According to ML-r2SCAN, the cubic MgAg(111) surface in Pm3̄m has a work function Φ of 3.8 eV.

According to ML-r2SCAN, the (111) surface of La2Hf3Cd in Pnma has a work function Φ of 3.0 eV.

According to ML-r2SCAN+rVV10, the tetragonal Zr₃MgC(120) surface in P4/m has a work function Φ of 3.6 eV.

According to ML-r2SCAN, the orthorhombic LaPdSb₃(120) surface in Pbcm has a work function Φ of 4.1 eV.